Crystal  Space group  Functional  ΔE_f [eV per atom]
TaZn3Sb3  P63/mmc  ML-r2SCAN  0.0